BaGe$_{7}$Se$_{8}$ [R3m], germanium self-interstitial, at the allowed chemical potentials that minimize its formation energy | ML-r²SCAN+rVV10 with HSE06 band edges (remark: further charges may be stable) | formation energy with Fermi level in mid gap 1.62 eV
TiO2 [Pca21], N on O's site | an ML model of the study of a defect (r²SCAN, against HSE06's band edges) (remark: further charges may be stable) | defect's formation energy in mid-gap, under the growth that favours it 2.29 eV
Cs$_{2}$MgGe$_{4}$ [Cmcm], antimony incorporated on the germanium sublattice, at the allowed chemical potentials that minimize its formation energy | ML-r²SCAN with HSE06 band edges (remark: further charges may be stable) | formation energy with Fermi level in mid gap 0.61 eV
K$_{2}$NaTlAs$_{2}$ [Ibam], lanthanum incorporated on the potassium sublattice, at the allowed chemical potentials that minimize its formation energy | ML-r²SCAN+rVV10 with HSE06 band edges (remark: further charges may be stable) | formation energy with Fermi level in mid gap 0.95 eV
Ba$_{3}$As$_{14}$ [P2$_{1}$/c], sulfur incorporated on the arsenic sublattice, at the allowed chemical potentials that minimize its formation energy | ML-r²SCAN+rVV10 with HSE06 band edges (remark: further charges may be stable) | formation energy with Fermi level in mid gap 1.52 eV
Ba$_{3}$PbZrSe$_{3}$S$_{3}$ [Cc], lanthanum incorporated on the barium sublattice | an ML model of the study of a defect (r²SCAN, against HSE06's band edges, with one trapped carrier's self-interaction removed) (remark: further charges may be stable) | defect's formation energy in mid-gap, under the growth that favours it -0.04 eV
CaZrGeO$_{5}$ [P$\bar{1}$], nitrogen incorporated on the oxygen sublattice, at the allowed chemical potentials that minimize its formation energy | ML-r²SCAN with HSE06 band edges (remark: further charges may be stable) | formation energy with Fermi level in mid gap 2.59 eV
Au$_{2}$HgSiTe$_{3}$S [Cm], gold self-interstitial | an ML model of the study of a defect (r²SCAN+rVV10, against HSE06's band edges) (remark: further charges may be stable) | defect's formation energy in mid-gap, under the growth that favours it 0.63 eV
K2Ag4Se3 [C2/m], K vacancy, in the growth that favours it most | ML-r²SCAN with HSE06 band edges (remark: further charges may be stable) | formation energy with Fermi level in mid gap 0.28 eV
pyrochlore thulium titanate, fluorine incorporated on the oxygen sublattice, at the allowed chemical potentials that minimize its formation energy | ML-r²SCAN with HSE06 band edges (remark: further charges may be stable) | formation energy with Fermi level in mid gap -0.96 eV
SiNF [Pca2$_{1}$], silver interstitial defect | an ML model of the study of a defect (r²SCAN+rVV10, against HSE06's band edges, with one trapped carrier's self-interaction removed) (remark: further charges may be stable) | defect's formation energy in mid-gap, under the growth that favours it 3.43 eV
Be2Ge2As3P [C2], Cu on P's site | an ML model of the study of a defect (r²SCAN, against HSE06's band edges) (remark: further charges may be stable) | defect's formation energy in mid-gap, under the growth that favours it 1.72 eV